# Approximate values from a learned model for real and hypothetical materials (not simulated directly)

With ML-DFT-r2SCAN, we obtain for Tl2HCl3 [P-1] a r2SCAN band gap before spin-orbit correction of 3.47 eV.
With ML-DFT-r2SCAN, we obtain for La3RuPd [P-1] a density of 7.45 g/cm3.